Surrogate-model predictions

compound	space group	system	theory	remark	result
C	Fd-3m	interstitial Cr next to Br occupying one C site	ML-predicted HSE06	-	charge-conserving binding energy for Br_C(0) + Cr_i(+1) → Br_C–Cr_i(+1) 2.9 eV
monoclinic HfO2	-	nearest-neighbor pair of an extra, interstitial nitrogen atom and a beryllium atom occupying a hafnium site	ML-HSE06	shallow levels aren't counted	(-1/-3) level measured from the valence band maximum 3.49 eV
bixbyite In2O3	Ia-3	Li on In's site next to P on In's site	ML-HSE06	-	binding energy (positive if they attract) (Fermi level at mid-gap) 1.94 eV
litharge-type SnO	-	strontium replacing a tin atom beside a sodium atom occupying a tin site	estimated HSE06	shallow levels aren't counted	thermodynamic 0/-1 level above the valence band 0.16 eV
InGaZnO4	P2/m	Se_O-Sn_Ga complex, an ordered alloy	ML-HSE06	-	pair binding energy at total charge +2 -0.5 eV
β-Si3N4	P63/m	sodium atom occupying a silicon site next to oxygen in place of one nitrogen atom	surrogate HSE06	-	defect-pair binding energy for Na_Si(-1) + O_N(+1) → Na_Si–O_N(0) 2.43 eV
theta-Al2O3	C2/m	Ag_Al-Mg_Al complex	ML-HSE06	-	binding energy (positive if they attract) (Ag_Al(-1) + Mg_Al(-1) → Ag_Al–Mg_Al(-2)) -0.23 eV
orthorhombic Si2N2O	-	As_O-Si_N complex	ML-estimated HSE06	-	binding energy associated with As_O(+1) + Si_N(+2) → As_O–Si_N(+3) 1.9 eV
silicon	-	nearest-neighbor pair of Sb substituting for Si and Ag replacing a Si atom	ML-predicted HSE06	shallow levels aren't counted	+1/0 charge-state transition energy above the VBM 0.35 eV
β-Ga2O3	C2/m	interstitial vanadium diffusion, 5+ charge state	ML-estimated r2SCAN	-	migration barrier 1.11 eV
CdTe	-	Hf on Cd moving with a neighbouring V_Cd [0], zinc-blende	ML-estimated r2SCAN	-	activation energy for migration 1.4 eV
4H-SiC	-	nearest-neighbor pair of Zn replacing a Si atom and substitutional Bi on the C sublattice	estimated HSE06	shallow levels aren't counted	charge transition level (0/-1) below the conduction band minimum 1.64 eV
wurtzite AlN	-	nearest-neighbour configuration of Ti substituting for Al and an extra H atom between lattice sites	surrogate HSE06	shallow levels aren't counted	transition level above valence band (-1/-2) 5.57 eV
hexagonal La2O3	-	complex of substitutional I on the O sublattice and an extra, interstitial O atom	estimated HSE06	shallow levels aren't counted	transition level for +7/+5 relative to the VBM 0.14 eV
HfZrO4	Pc	W atom occupying a Hf site paired with interstitial Mn, an ordered alloy	ML-estimated HSE06	shallow levels aren't counted	transition level for -4/-5 relative to the VBM 5.48 eV
zinc-blende SiGe	F-43m	S substituting for Si next to substitutional P on the Si site, an ordered alloy	surrogate HSE06	-	energy released by the reaction P_Si(+1) + S_Si(0) → P_Si–S_Si(+1) 0.26 eV
tungstenite (WS2)	P63/mmc	Hf_W-V_W pair	ML-estimated HSE06	-	pair binding energy (Hf_W(0) + v_W(0) → Hf_W–v_W(0)) 1.11 eV
zinc-blende AlAs	-	manganese substituting for aluminum paired with substitutional tellurium on the arsenic sublattice	ML-predicted HSE06	-	binding energy with pair and constituents neutral 1.91 eV
cubic Sc2O3	Ia-3	complex of the C-on-Sc substitution and the Cu_Sc substitutional defect at nearest-neighbour separation	surrogate HSE06	-	binding energy of the pair in charge state -1 1.37 eV
quartz (SiO2)	P3221	Cd on Si's site next to interstitial O	ML-predicted HSE06	shallow levels aren't counted	location of ε(+2/+1) above the valence band edge 0.18 eV
HfSiO4	I41/amd	single Sc atom replacing Hf adjacent to one Al atom in place of a host Si atom	estimated HSE06	shallow levels aren't counted	E(+1/0) − E_VBM 0.26 eV
cuprite Cu2O	-	+2 state of Ca atom at an interstitial site	ML-estimated HSE06	-	long-range migration barrier 0.32 eV
SnO2	-	interstitial S atom [-2], rutile	estimated r2SCAN	-	activation energy for migration 0.4 eV
fluorite-type NiSi2	-	Bi_Ni–V_Ni complex	estimated r2SCAN	-	diffusion barrier 3.57 eV